{"formula": "hexagonal TiNbAl", "sg": "P63/mmc, no. 194", "xc": "ML-r2SCAN", "product of electrical resistivity ρ and carrier mean free path λ [×10⁻¹⁶ Ω m²]": 20.4}
{"formula": "cubic Sr4CuTi3O12", "sg": "Im-3m, no. 229", "xc": "ML-r2SCAN", "product of electrical resistivity ρ and carrier mean free path λ [×10⁻¹⁶ Ω m²]": 36.7}
{"formula": "orthorhombic NiSb4Pd", "sg": "Pnnm, no. 58", "xc": "ML-r2SCAN", "product of electrical resistivity ρ and carrier mean free path λ [×10⁻¹⁶ Ω m²]": 17.1}
{"formula": "monoclinic Ni2CdSe3", "sg": "P21/m, no. 11", "xc": "ML-r2SCAN+rVV10", "product of electrical resistivity ρ and carrier mean free path λ [×10⁻¹⁶ Ω m²]": 32.2}
{"formula": "rhombohedral BaNaSr2Ru2O9", "sg": "R-3m, no. 166", "xc": "ML-r2SCAN", "product of electrical resistivity ρ and carrier mean free path λ [×10⁻¹⁶ Ω m²]": 62.0}
{"formula": "tetragonal DyPdPt", "sg": "P4/nmm, no. 129", "xc": "ML-r2SCAN", "product of electrical resistivity ρ and carrier mean free path λ [×10⁻¹⁶ Ω m²]": 17.3}
{"formula": "cubic NiPtZnAl", "sg": "F-43m, no. 216", "xc": "ML-r2SCAN", "product of electrical resistivity ρ and carrier mean free path λ [×10⁻¹⁶ Ω m²]": 7.5}
{"formula": "rhombohedral YNi2SnGa4", "sg": "R-3m, no. 166", "xc": "ML-r2SCAN", "product of electrical resistivity ρ and carrier mean free path λ [×10⁻¹⁶ Ω m²]": 14.9}